# Learned estimates of DFT results for real and hypothetical materials

Ta2As (P-3m1), (0001) surface by an ML model of the study of adsorption in HSE06+D4 (starting from r²SCAN's structures) => adsorption energy of CO by HSE06+D4 -2.44 eV
PbSn2SeTe2 (Pnma) by ML-r²SCAN+rVV10 => energy of formation -0.38 eV per atom
double-layer YPS4 by ML-r²SCAN+rVV10 (remark: this method failed a lab check) => work of separation 0.217 J/m²
glassy hafnium niobium barium oxide (Nb/(Hf+Nb+Ba) = 0.33, Ba/(Hf+Nb+Ba) = 0.25) by ML-r²SCAN with HSE06's shift (remark: a learned potential made the glass; this method failed a lab check) => predicted Tauc gap 4.68 eV